Surrogate-model predictions

formula; system; theory; rate-limiting migration barrier [eV]
HfO2; O-site Se with an adjacent O vacancy, q = +2, monoclinic; ML-predicted r2SCAN; 2.62